{"formula": "Nb3Rh/Cd2SeTe(001) Schottky junction", "xc": "ML-r2SCAN with HSE06 band edges", "remark": "this method failed a lab check", "n-type Schottky barrier [eV]": 0.05}
{"formula": "ScGa on Si(001), with segregated Y", "xc": "ML-r2SCAN with HSE06 band edges", "remark": "this method failed a lab check", "n-type Schottky barrier [eV]": 0.17}